Approximate values from a learned model

- CrY2O6(100) surface in P2_12_12_1, No. 19, from the bulk band edges: ML-HSE06 ionization potential 7.7 eV
- NaLiSc2Hf4S12 in C2/m, (001) surface, from the bulk band edges: ML-r²SCAN ionization potential 5.0 eV
- C4H8Cl2O2Sn(011) surface in P2_1/c, No. 14, from the bulk band edges: ML-r²SCAN ionization potential 6.8 eV
- TlOF in Fddd, (001) surface, from the bulk band edges: ML-HSE06 ionization potential 8.8 eV